Machine-learning estimates, not calculations

When a palladium (001)/anti-CdI2-structured tantalum hemicarbide (01−11) stack is calculated with ML-predicted r²SCAN+rVV10 (remark: this method has passed no lab check, and failed one on pairs that react), the separation work is 4.3 J m⁻². When orthorhombic niobium monoboride (111) deposited on monoclinic molybdenum dioxide (100) is calculated with ML-predicted r²SCAN+rVV10, the ideal work of separation (W<sub>sep</sub>) is 2.6 J m⁻². We ran ML-predicted r²SCAN+rVV10 on L12 ScRh<sub>3</sub> (110) deposited on cubic HfW<sub>2</sub> (111) and found that its ideal work of separation (W<sub>sep</sub>) is 6 J m⁻². We ran ML-predicted r²SCAN+rVV10 on a lead (001)/N-ended tantalum nitride (10−12) (tungsten carbide type) stack (remark: this method has passed no lab check, and failed one on pairs that react) and found that its separation work is 0.9 J m⁻².